Properties predicted by machine learning for known or invented materials (not simulated directly)

| crystal | symmetry | method | enthalpy of formation [eV/atom] |
|---|---|---|---|
| monoclinic La<sub>3</sub>FeTe<sub>3</sub>Se | P2<sub>1</sub>/m, #11 | ML-r²SCAN+rVV10 | -1.62 |
| monoclinic Ba<sub>2</sub>In<sub>2</sub>As<sub>3</sub> | C2/m, #12 | ML-r²SCAN+rVV10 | -0.93 |